Rough figures, taken from calculations and perturbed at random

HfO2 in Pca21, vacant O site next to a V_O vacancy / approximate HSE06 / energy of the +4/+2 transition above the valence band top 3.49 eV
wurtzite GaN, nearest-neighbor pair of a Be_Ga substitution and an Al atom occupying a Ga site / approximate HSE06 / binding energy in the neutral charge state 0 eV
HfZrO4 in Pc, V_Zr-H_i complex, an ordered alloy / approximate HSE06 (remark: v_Zr can rearrange into a lower defect) / fixed-charge binding energy (q = -3) 2.13 eV
α-Al2O3, interstitial O next to interstitial O / approximate HSE06 / energy of the 0/-2 transition above the valence band top 4.07 eV
wurtzite AlN in P63mc, S substituting for N and Li occupying one Al site side by side / approximate HSE06 / binding energy in the neutral charge state 5.88 eV
3C-SiC in F-43m, B on Si's site next to C on Si's site / approximate HSE06 / complex binding energy for total charge +1 0.7 eV